Approximate values from a learned model for known or invented materials:

BaNbBiO5 (space group Fm-3m)
functional: ML-r2SCAN
formation energy per atom: -2.47 eV atom⁻¹

Cd3Pd(H2TaAs3)8·4H2O (space group P1)
functional: ML-r2SCAN+rVV10
formation energy per atom: -0.42 eV atom⁻¹